Task: estimate the ML-DFT-r2SCAN result for Mn9Zn6Ga4Pt27 [P4/mmm].
Answer: density of states at the Fermi energy 0.336 per eV per atom

Task: estimate the ML-DFT-r2SCAN result for CsZn6SiAs3 [P-6m2, No. 187].
Answer: density of states at the Fermi energy 0.084 per eV per atom